Surrogate-model predictions

## tetragonal In(001) grown on cubic RuGe(100)
surrogate r2SCAN+rVV10 results
remark: this method failed a lab check: work of separation
work of separation: 2.14 J/m²

## TiN(001) bonded to IrO2(100)
surrogate r2SCAN+rVV10 results
remark: this method has passed no lab check, and failed one on pairs that react
work of separation: 2.75 J/m²